{"compound": "Ti2CuSbO6", "space_group": "No. 146", "method": "ML-HSE", "estimated E_g (with SOC) [eV]": 2.1}